Machine-learning estimates, not calculations

crystal & space group & system & theory & result \\
\hline
ZnTe & F-43m & Ge migration by the interstitial mechanism, zinc-blende, charge +4 & surrogate r2SCAN & migration barrier 1.49 eV \\
ZnS & F-43m & vacancy-mediated Re diffusion, zinc-blende, on Zn's site, paired with a vacancy of Zn, charge -2 & estimated r2SCAN & migration enthalpy 1.79 eV \\